Approximate values from a learned model for real and hypothetical materials (not simulated directly).

ML-HSE06 run on amorphous SiO2–MgO–TiO2–Ta2O5 (47.2 mol% SiO2, 26.7 mol% MgO, 23.6 mol% TiO2, 2.6 mol% Ta2O5) (remark: a learned potential made the glass) finished: predicted energy gap including band tails = 4.49 eV
ML-HSE06 run on MgZrF6 (magnesium hexafluorozirconate) (R-3) finished: high-frequency dielectric constant ε_∞ = 1.97